formula	symmetry	functional	remark	result
a-SiO₂/a-HfO₂ (oxide layer: 50% Ga + 50% Sc)	-	ML-DFT (r2SCAN)	a learned potential made the glass; this method failed a lab check; the HfO2 is largely crystalline	Vth change -0.034 V
(010) monoclinic ZnLa₂O₄ surface	C2/c, monoclinic	ML-DFT (r2SCAN)	-	γ_surf 0.91 J m⁻²